| Compound | Functional | Remark | Young's modulus [GPa] |
|---|---|---|---|
| a-Se59Si17Ge24 | ML-r²SCAN+rVV10 | a learned potential made the glass | 19.3 |
| a-Si0.86Zr0.14O1.021N0.653 | ML-r²SCAN+rVV10 | a learned potential made the glass | 131 |
| a-As7Te62Se31 | ML-r²SCAN+rVV10 | a learned potential made the glass | 17.5 |
| amorphous 46.7Al2O3–20Ta2O5–33.3HfO2 (mol%) | ML-r²SCAN+rVV10 | a learned potential made the glass | 138 |
| amorphous 77WO3–23TeO2 (mol%) | ML-r²SCAN+rVV10 | a learned potential made the glass | 40.7 |
| a-Si42Ag7S51 | ML-r²SCAN+rVV10 | a learned potential made the glass | 36.0 |
| amorphous Co69P15Si16 alloy | ML-r²SCAN | a learned potential made the glass; the modulus is about 15% above a fully relaxed glass's | 179 |
| amorphous As30Ge12Se44Te14 | ML-r²SCAN+rVV10 | a learned potential made the glass | 16.6 |
| amorphous 42.9Ta2O5–45.7TiO2–11.4HfO2 (mol%) | ML-r²SCAN+rVV10 | a learned potential made the glass | 101 |
| amorphous H30C39N23O8 at 2.384 g/cm³ | ML-r²SCAN+rVV10 | a learned potential made the glass | 194 |
| amorphous 49ZrO2–41HfO2–10BaO (mol%) | ML-r²SCAN+rVV10 | a learned potential made the glass | 123 |
| a-P83B7Fe8Hf2 | ML-r²SCAN | a learned potential made the glass; the modulus is about 15% above a fully relaxed glass's | 76 |